Machine-learning estimates for materials that may not exist (not simulated directly)

Calculations on AgEuFr$_{2}$Br$_{6}$ (Fm-3m, #225) with ML-r²SCAN+rVV10 yield a shear elastic modulus of 10.4 GPa.